Machine-learning estimates, not calculations

| crystal | system | method | remark | (2+/+) CTL above the VBM [eV] |
|---|---|---|---|---|
| hafnon (HfSiO4) | pair made of a C atom occupying a Hf lattice site and interstitial Co | ML-predicted hybrid DFT (HSE06) | shallow levels aren't counted | 2.82 |